Estimated by a model fitted to DFT

| compound | theory | remark | work of separation [J/m²] |
|---|---|---|---|
| C2/c BiVO4(010) on P2/c InNbO4(110) | ML-estimated r2SCAN+rVV10 | - | 0.9 |
| Mo$_{2}$N (001) on a NbSe$_{2}$ (0001) substrate | ML-estimated r2SCAN+rVV10 | - | 2 |
| Hf (10$\bar{1}$1) on a NaCl (110) substrate | ML-estimated r2SCAN+rVV10 | this method failed a lab check: work of separation | 0.8 |
| Fm-3m Pd(100) on P63mc InN(10-10) | ML-estimated r2SCAN+rVV10 | this method failed a lab check: work of separation | 2.5 |
| NbRu (101) on a hexagonal La (0001) substrate | ML-estimated r2SCAN+rVV10 | - | 3.1 |
| Ti (10$\bar{1}$1) on a TiO$_{2}$ (101) (P4$_{2}$/mnm) substrate | ML-estimated r2SCAN+rVV10 | this method failed a lab check: work of separation | 3.6 |
| TiN (001)/olivine-type BeAl$_{2}$O$_{4}$ (100) interface | ML-estimated r2SCAN+rVV10 | this method failed a lab check: a work of adhesion's change between two substrates | 1.1 |
| ZrTe$_{3}$ (10$\bar{1}$) on a NbAs$_{2}$ (001) substrate | ML-estimated r2SCAN+rVV10 | - | 1.7 |